Estimated by a model fitted to DFT

tetragonal HgI$_2$(001) on top of cubic GaAs(100) / surrogate r2SCAN+rVV10 / work of separation per unit area: 0.25 J m⁻²